RhCuCr6Ti7Zr in Im-3 by ML-DFT (r2SCAN) => interband imaginary permittivity ε″ at 5 eV 9.6
NpY2Rb3Se6 in C2/m by ML-r²SCAN+rVV10 shifted to the HSE06 gap => optical absorption edge at 1 μm⁻¹ (direct transitions only) 2.17 eV